# Learned estimates of DFT results for real and hypothetical materials (not first-principles results)

ML-r2SCAN run on W₆₀Ta₂₆Co₁₄ glass (remark: a learned potential made the glass) finished: formation energy = 0.27 eV/atom
ML-r²SCAN+rVV10 run on In2TeS2 [Pc] finished: mean electron mass = 0.222 m_e